ML-r2SCAN+rVV10 predicts that NiAl(110) deposited on SiC(11−20) (4H type) (remark: this method failed a lab check) has an interfacial cleavage energy of 2.53 J m-2.
ML-r2SCAN+rVV10 gives Zn(0001) deposited on wolframite-type MgWO4(−111) (remark: this method failed a lab check) an interfacial cleavage energy of 0.41 J m-2.
ML-r2SCAN+rVV10 predicts that In(101) deposited on rutile-type SnO2(110) (remark: this method failed a lab check) has an interfacial cleavage energy of 1.33 J m-2.
ML-r2SCAN+rVV10 gives Pt(001) deposited on anti-rutile-type Ti2N(101) (remark: this method failed a lab check) an interfacial cleavage energy of 4.74 J m-2.
ML-r2SCAN+rVV10 gives CuAu(101) deposited on Li-terminated γ-LiAlO2-type LiAlO2(101) (remark: this method failed a lab check) an interfacial cleavage energy of 0.64 J m-2.
ML-r2SCAN+rVV10 gives Zn(0001) on Sr2TiO4(001) (K2NiF4 structure) (remark: this method failed a lab check) an interfacial cleavage energy of 0.84 J m-2.
ML-r2SCAN+rVV10 predicts that Rh(001) deposited on ζ-Fe2N-type W2C(111) (remark: this method failed a lab check) has an interfacial cleavage energy of 4.74 J m-2.
ML-r2SCAN+rVV10 predicts that Cu3Au(111) deposited on Ga2O3(0001) (corundum type) (remark: this method failed a lab check) has an interfacial cleavage energy of 1.24 J m-2.